compound, method, interfacial energy per unit area (γ_int) [J m⁻²]
Ni contact on 3C-SiC(100), ML-r2SCAN meta-GGA, 1.28
LaPd₅ contact on InGaP₂(110), ML-r2SCAN meta-GGA, -0.41
W on AlGaAs2(110), ML-r2SCAN meta-GGA, 1.95
W₂B contact on AlGaN₂(0001), ML-r2SCAN meta-GGA, 2.61
V₃B₂ contact on InGaAs₂(001), ML-r2SCAN meta-GGA, 1.35
GdSi contact on GaN(0001), ML-r2SCAN meta-GGA, 0.55
ScAs on ZnS(001), ML-r2SCAN meta-GGA, -0.16
Mg₅Ga₂ contact on GaAs(100), ML-r2SCAN meta-GGA, 0.27
"Fe₃Si contact on Si(100), with Au segregation", ML-r2SCAN meta-GGA, 1.94
MgRh contact on Ga₂AsSb(001), ML-r2SCAN meta-GGA, 0.01
Ni3Sb on AlN(10-10), ML-r2SCAN meta-GGA, 2.09
Ta5Si3 on InGaP2(110), ML-r2SCAN meta-GGA, 1.19